Estimates, from a fitted model

# ML-estimated thermal conductivity [W/(cm K)]; ML-estimated highest phonon frequency [meV]; ML-estimated Debye temperature [K]; ML-estimated formation enthalpy [eV per atom]; ML-estimated melting point [K]
InRbTe2 (I4/mcm) 0.0091 22 142 -0.82 1053
SrSiCO5 0.0216 180 506 -2.70 1328
SCoSn 0.0422 46 399 -0.40 1203
LaTiTaS6 0.0116 52 274 -1.59 1545
CuCo1.26Sn0.74S4 0.0225 47 330 -0.52 1160
SrFMnAsO3 0.0150 98 340 -2.48 1300
GdMg4B3O10 0.0336 160 619 -3.12 1706
RbCrF4 0.0185 70 353 -3.09 1273
GaAuTe2 0.0221 25 177 -0.28 976
DyCo4As12 0.0379 39 390 -0.39 1377
Si3PtAs4 0.065 54 351 -0.28 1226
Yb2Sm3Cd12Te12Pd9 0.0110 24 183 -0.78 1242
Bi3Al2H3O9 0.0180 220 344 -1.79 1106
Zn2Sn0.62Si0.38 0.210 30 286 -0.02 725
MnBa2Sb2 0.0117 24 179 -0.96 1432
Mg3As5Ga3 0.0305 39 298 -0.51 1280
Cu12Ca2P7 0.203 43 313 -0.39 1313
PdNb2S6 (C2/m) 0.126 55 266 -0.89 1440
SnZnSbP 0.0296 41 279 -0.20 926
Si0.09Ge0.91 0.134 49 374 -0.04 1016
Pt0.98Pd0.02S 0.189 58 233 -0.42 1554
Zn0.97Hg0.03Te 0.056 23 220 -0.58 1451
Ba0.7Ca0.3TiO3 0.0280 91 459 -3.45 1831
Mn0.9312Co0.0388Mg0.02Ca0.01SiO3 0.0290 130 562 -2.75 1494
Bi2Cs3I6F3 0.00258 37 117 -1.53 799
Mg2BrN 0.0470 62 454 -1.28 1557
Pb2As2SeO8 0.0120 110 251 -1.35 1048
Ho5Sn2P2 0.093 36 259 -1.20 1959
CuTi0.18Pb1.82S4 0.0072 51 182 -0.43 915
HoCa2Li3F10 0.0218 65 438 -3.90 1087
BaMnO2 0.0236 72 312 -2.49 1747
Sr4Bi6S13 (P21/m) 0.0080 35 212 -1.03 1218